These calculated values have been blurred a little, so none is exact

4H-carborundum, O_i–Al_Si complex by approximate HSE06 -> transition level ε(+1/0) measured from the VBM 0.53 eV